Machine-learning estimates for possibly hypothetical materials (not first-principles results):

[ML-r2SCAN+rVV10 shifted to the HSE06 gap] Ag2CdCl2S (Pnma): efficiency of an ideal solar cell 0.5 μm thick by direct absorption = 6.2 %
[ML-r2SCAN shifted to the HSE06 gap] CuGdOS (P4/nmm): efficiency of an ideal solar cell 0.5 μm thick by direct absorption = 7.9 %
[ML-r2SCAN shifted to the HSE06 gap] La(H2PO4)3 (R3c): efficiency of an ideal solar cell 0.5 μm thick by direct absorption = 0.0 %
[ML-r2SCAN+rVV10 shifted to the HSE06 gap] C15H17AgF2O2S (P-1): efficiency of an ideal solar cell 0.5 μm thick by direct absorption = 0.0 %
[ML-r2SCAN shifted to the HSE06 gap] IrNa4O5 (P-1): efficiency of an ideal solar cell 0.5 μm thick by direct absorption = 16.1 %
[ML-r2SCAN+U shifted to the HSE06 gap] F25Sb3TaTi4W3 (P-1): efficiency of an ideal solar cell 0.5 μm thick by direct absorption = 18.9 %
[ML-r2SCAN shifted to the HSE06 gap] BaCaGeO4 (C2/m): efficiency of an ideal solar cell 0.5 μm thick by direct absorption = 0.0 %
[ML-r2SCAN+rVV10 shifted to the HSE06 gap] B14Cu3H22Mo2N16 (P-1): efficiency of an ideal solar cell 0.5 μm thick by direct absorption = 12.5 %
[ML-r2SCAN shifted to the HSE06 gap] FLa3O4 (P4_2/mnm): efficiency of an ideal solar cell 0.5 μm thick by direct absorption = 0.0 %
[ML-r2SCAN shifted to the HSE06 gap] DyO8Ra4Sb (Cmmm): efficiency of an ideal solar cell 0.5 μm thick by direct absorption = 0.0 %
[ML-r2SCAN shifted to the HSE06 gap] KNaP2O6 (C2/c): efficiency of an ideal solar cell 0.5 μm thick by direct absorption = 0.0 %
[ML-r2SCAN+U+rVV10 shifted to the HSE06 gap] C3H7HgNiO7 (P212121): efficiency of an ideal solar cell 0.5 μm thick by direct absorption = 0.0 %
[ML-r2SCAN+U shifted to the HSE06 gap] Gd3O6U (P1): efficiency of an ideal solar cell 0.5 μm thick by direct absorption = 22.9 %
[ML-r2SCAN+U shifted to the HSE06 gap] MnNi30O32V (P4/mmm): efficiency of an ideal solar cell 0.5 μm thick by direct absorption = 3.7 %
[ML-r2SCAN shifted to the HSE06 gap] LiAlMo2O8 (lithium aluminum molybdate) (P-1): efficiency of an ideal solar cell 0.5 μm thick by direct absorption = 0.0 %
[ML-r2SCAN shifted to the HSE06 gap] Pb2S6SrZn (P2_1/c): efficiency of an ideal solar cell 0.5 μm thick by direct absorption = 24.7 %
[ML-r2SCAN+rVV10 shifted to the HSE06 gap] C8H32N4O16P4 (P-1): efficiency of an ideal solar cell 0.5 μm thick by direct absorption = 0.0 %
[ML-r2SCAN+rVV10 shifted to the HSE06 gap] OsOF4 (osmium oxide tetrafluoride) (P6_3/m): efficiency of an ideal solar cell 0.5 μm thick by direct absorption = 2.6 %
[ML-r2SCAN+rVV10 shifted to the HSE06 gap] C10H8N2O (P-1): efficiency of an ideal solar cell 0.5 μm thick by direct absorption = 0.7 %
[ML-r2SCAN+rVV10 shifted to the HSE06 gap] I16TaTl3 (P2_1/m): efficiency of an ideal solar cell 0.5 μm thick by direct absorption = 28.3 %
[ML-r2SCAN shifted to the HSE06 gap] AlCaCl3H4I4Zn2 (P-1): efficiency of an ideal solar cell 0.5 μm thick by direct absorption = 0.0 %
[ML-r2SCAN+rVV10 shifted to the HSE06 gap] Ge2PaS6 (P4_2/m): efficiency of an ideal solar cell 0.5 μm thick by direct absorption = 15.2 %
[ML-r2SCAN shifted to the HSE06 gap] F6Fr2TlY (Fm-3m): efficiency of an ideal solar cell 0.5 μm thick by direct absorption = 0.0 %
[ML-r2SCAN shifted to the HSE06 gap] Br2F9Zn (P6/mmm): efficiency of an ideal solar cell 0.5 μm thick by direct absorption = 8.7 %